Estimated by a model fitted to DFT

Task: estimate the estimated HSE result for interstitial vanadium diffusion in 4H-carborundum (doubly positive).
Answer: migration barrier 3.14 eV